Estimated by a model fitted to DFT

hexagonal La(0001)/cubic BaS(100) junction
functional: surrogate r2SCAN+rVV10
remark: this method failed a lab check: work of separation
work of separation: 0.81 J/m^2

cubic Co₂MnGe(100)/tetragonal RuO₂(100) junction
functional: surrogate r2SCAN+rVV10
work of separation: 3.38 J/m^2

monoclinic TiO(201)/rhombohedral KYS₂(10-14) junction
functional: surrogate r2SCAN+rVV10
remark: this method failed a lab check: work of separation
work of separation: 1.23 J/m^2

P-6m2 WC(10-10) on P63/mmc Al5C3N(0001)
functional: surrogate r2SCAN+rVV10
remark: this method failed a lab check: work of separation
work of separation: 1.51 J/m^2

CoAl(110) on top of N-terminated Ti₃AlN(111)
functional: surrogate r2SCAN+rVV10
remark: this method has passed no lab check, and failed one on pairs that react
work of separation: 3.22 J/m^2

hexagonal Hf₅Si₃(10-10)/cubic TiIr₃(110) junction
functional: surrogate r2SCAN+rVV10
work of separation: 6.02 J/m^2

cubic MgSe(100)/cubic NaI(100) junction
functional: surrogate r2SCAN+rVV10
work of separation: 0.25 J/m^2

hexagonal Tm(0001)/hexagonal Ti₂AlN(0001) junction
functional: surrogate r2SCAN+rVV10
work of separation: 3.47 J/m^2

Pm-3m LaPb3(110) on P63/mmc Re(0001)
functional: surrogate r2SCAN+rVV10
work of separation: 2.29 J/m^2

Fe(110) on Ta3N5(011) (pseudobrookite structure)
functional: surrogate r2SCAN+rVV10
remark: this method failed its lab check
work of separation: 2.45 J/m^2

tetragonal W₅Si₃(101)/tetragonal ZnF₂(101) junction
functional: surrogate r2SCAN+rVV10
remark: this method failed a lab check: work of separation
work of separation: 1.47 J/m^2

cubic ThN(110)/tetragonal Nb₅Si₃(101) junction
functional: surrogate r2SCAN+rVV10
work of separation: 3.16 J/m^2

Zn(0001) on top of Mo₂N(001)
functional: surrogate r2SCAN+rVV10
remark: this method has passed no lab check, and failed one on pairs that react
work of separation: 2.27 J/m^2

P-6m2 NbN(10-10) on Fm-3m Pt(111)
functional: surrogate r2SCAN+rVV10
work of separation: 2.38 J/m^2

tetragonal LaCuOSe(101)/rhombohedral Y₆WO₁₂(10-11) junction
functional: surrogate r2SCAN+rVV10
work of separation: 1.4 J/m^2

P4/nmm ZrSiS(001) on Fm-3m TbAs(100)
functional: surrogate r2SCAN+rVV10
work of separation: 0.61 J/m^2

cubic NbFeSb(110)/trigonal Ge₂Sb₂Te₅(0001) junction
functional: surrogate r2SCAN+rVV10
work of separation: 1.18 J/m^2

tetragonal CoSn₂(101)/tetragonal Ba₂ZnN₂(001) junction
functional: surrogate r2SCAN+rVV10
remark: this method failed a lab check: work of separation
work of separation: 0.99 J/m^2

TiAl(101) on top of MoSi₂(101)
functional: surrogate r2SCAN+rVV10
remark: this method has passed no lab check, and failed one on pairs that react
work of separation: 3.46 J/m^2

Fd-3m HfMo2(110) on F-43m GaN(100)
functional: surrogate r2SCAN+rVV10
remark: this method failed a lab check: work of separation
work of separation: 5.26 J/m^2

P63/mcm Hf5Al3N(10-10) on P213 RuSi(110)
functional: surrogate r2SCAN+rVV10
remark: this method failed a lab check: work of separation
work of separation: 4.04 J/m^2

cubic Mo(110)/orthorhombic BaTiO₃(010) junction
functional: surrogate r2SCAN+rVV10
remark: this method failed a lab check: work of separation
work of separation: 1.78 J/m^2

Al(111) on C(001) (diamond structure)
functional: surrogate r2SCAN+rVV10
remark: this method failed its lab check
work of separation: 2.85 J/m^2

rhombohedral SrSn₂As₂(0001)/monoclinic PbTi₃O₇(001) junction
functional: surrogate r2SCAN+rVV10
remark: this method failed a lab check: work of separation
work of separation: 0.49 J/m^2